Machine-learning estimates, not calculations

formula	method	remark	work of separation [J/m²]
hexagonal Sr (10-11)/D03 Fe3Si (110) interface	surrogate r2SCAN+rVV10	-	1.8
cubic Cu3NbSe4 (110)/cubic Li2Te (110) interface	surrogate r2SCAN+rVV10	-	0.6
hexagonal MoC (10-10)/monoclinic AlNbO4 (001) interface	surrogate r2SCAN+rVV10	this method failed a lab check: work of separation	0.8
cubic YIr2 (100)/trigonal La2O3 (01-11) interface	surrogate r2SCAN+rVV10	this method failed a lab check: work of separation	1.3
CuPd (110) in contact with NbC (001)	surrogate r2SCAN+rVV10	this method has passed no lab check, and failed one on pairs that react	2.7
Pm-3m MgPd(110) on P63/mcm Zr5Si3(10-10)	surrogate r2SCAN+rVV10	-	3.1
P63/mmc La(0001) on Fm-3m Ar(111)	surrogate r2SCAN+rVV10	this method failed a lab check: work of separation	0.1
hexagonal MoTe2 (0001)/tetragonal Ba2CaWO6 (110) interface	surrogate r2SCAN+rVV10	-	0.4
cubic RbH (110)/cubic NaBr (100) interface	surrogate r2SCAN+rVV10	-	0.4
P63/mcm Ta5N6(10-10) on Pnma LaBO3(101)	surrogate r2SCAN+rVV10	this method failed a lab check: work of separation	2
hexagonal Mg (10-10)/Td-WTe2 (001) interface	surrogate r2SCAN+rVV10	-	0.6
Rh(111) on Sb2O3(100) (valentinite structure)	surrogate r2SCAN+rVV10	this method failed a lab check: a work of adhesion's change between two substrates	0.8